Machine-learning estimates, not calculations

estimated HSE predicts that the gold–phosphorus complex (AuC–PC) in 4H-SiC (remark: shallow levels aren't counted) has an E(0/-1) - E_VBM of 2.17 eV.
surrogate HSE gives the palladium–fluorine complex (Pd_Si–F_i) in diamond cubic Si [Fd-3m] (remark: shallow levels aren't counted) an E(0/-1) - E_VBM of 0.87 eV.
ML-predicted HSE gives the lutetium–rhenium complex (LuHf–ReHf) in monoclinic HfO2 [P21/c] (remark: shallow levels aren't counted) an E(+2/+1) - E_VBM of 2.09 eV.
estimated HSE gives the hafnium–sodium complex (HfAl–NaLa) in rhombohedral LaAlO3 (remark: shallow levels aren't counted) an E(0/-1) - E_VBM of 0.37 eV.
ML-predicted HSE gives the sulfur–vacancy complex (SO–VSc) in cubic Sc2O3 (remark: shallow levels aren't counted) an E(+1/-1) - E_VBM of 2.38 eV.
estimated HSE gives Nb on Zr's site next to W on Zr's site in monoclinic ZrO2 [P21/c] (remark: shallow levels aren't counted) an E(+3/+2) - E_VBM of 2.85 eV.
estimated HSE gives Li on Si's site next to interstitial Cu in alpha-quartz SiO2 [P3221] (remark: shallow levels aren't counted) an E(-1/-2) - E_VBM of 4.37 eV.
ML-estimated HSE gives the aluminum–selenium complex (AlCe–SeO) in fluorite CeO2 (remark: shallow levels aren't counted) an E(+1/-1) - E_VBM of 1.73 eV.
estimated HSE predicts that the sodium–potassium complex (Na_In–K_i) in bixbyite In2O3 [Ia-3] (remark: shallow levels aren't counted) has an E(+1/0) - E_VBM of 0.55 eV.
ML-predicted HSE predicts that C on O's site next to K on La's site in hexagonal La2O3 [P-3m1] (remark: shallow levels aren't counted) has an E(+4/+2) - E_VBM of 2.88 eV.
ML-predicted HSE gives the silver–carbon complex (AgAl–CAl) in α-Al2O3 [R-3c] (remark: shallow levels aren't counted) an E(+1/0) - E_VBM of 1.18 eV.
surrogate HSE predicts that the selenium–lithium complex (Se_P–Li_i) in zinc blende GaP [F-43m] (remark: shallow levels aren't counted) has an E(+2/0) - E_VBM of 2.1 eV.